Approximate values: calculated results with some random noise added.

Approximate HSE06 hybrid DFT | the W-La pair (WHf–LaZr) in monoclinic Hf1 O4 Zr1 (No. 7, chemically ordered alloy) | (0/−) thermodynamic transition level below the conduction band edge | 2.26 eV
Within the approximate r2SCAN meta-GGA approximation, the energy barrier for three-dimensional migration for migration of the O interstitial in diamond-cubic Ge (No. 227, charge state 0) (remark: At the highest saddle the closed shell isn't the lowest electronic state) takes the value 2.26 eV.
Q: What is the approximate r2SCAN meta-GGA energy barrier for three-dimensional migration for migration of the Co interstitial in fluorite-type CaF2 (No. 225, charge state +1, unpaired electrons: 2)? A: about 2.13 eV.
Turning to the Ta-Sc pair (TaHf–ScHf) in orthorhombic Hf1 O2 (No. 29) (remark: some electrons of Sc_Hf–Ta_Hf(-8) may be the host's own; Sc_Hf–Ta_Hf(-8) may not be converged), the approximate r2SCAN meta-GGA metastable (7−/8−) thermodynamic transition level above the valence band edge amounts to 5.0 eV.
Going by approximate dielectric-dependent hybrid + SOC, the conduction band offset of the second layer with respect to the first layer for the β-AlxIn1−xGaO3 (x = 0.75)–β-(AlxGa1−x)2O3 (x = 0.25) heterointerface, pseudomorphic on β-Ga2O3(001) should be about -0.08 eV.
When P63/mmc WSe2(0001) on P-4m2 AlGaAs2(112) [zincblende (110)] is treated with approximate r²SCAN+rVV10 with HSE06 band edges, the valence band offset of the film with respect to the substrate is about 0.81 eV.
The approximate HSE06 hybrid DFT number for the pairing energy (E_F at midgap, positive = bound) of As on Si's site next to interstitial Ni in diamond cubic Si (Fd-3m) is about 0.16 eV.
Question: For migration of the O_Si–V_Si pair in 4H-SiC (No. 186, charge state 0, unpaired electrons: 2) (remark: In r2SCAN the search met a form with two or more host atoms on other elements' sites, 5.6 eV under the path's top; The r2SCAN search in 96 sites also met a path whose top is at only about 6.6 eV; If the spin changes on the way, to 0 unpaired electrons, the barrier in r2SCAN could be as low as 5.44 eV; If the spin changes on the way, to 0 unpaired electrons, the barrier in HSE06 could be as low as 5.82 eV, or lower if opposite spins part; In r2SCAN, in the smaller cell, this record's own spin lies at only 6.23 eV at the highest saddle of the path with 0 unpaired electrons), what is the migration energy in the (0 0 1) plane in approximate r2SCAN meta-GGA? Answer: about 7.73 eV.
Within the approximate r²SCAN with HSE06 band edges approximation, the hole injection barrier for the Cr3Si/GaAs(110) contact (remark: this method failed a lab check: a barrier's change between two contacts on one III–V crystal; this method failed a lab check: a barrier's change between two nitrides or other such compounds on Si or Ge) takes the value 1.03 eV.
The approximate r2SCAN meta-GGA prediction for the minimum computed energy of the pair at 4.98 Å relative to the pair at its shortest separation (total charge +1) of the Ga-F pair (GaIn–FO) in bixbyite In2O3 is about 0.2 eV.
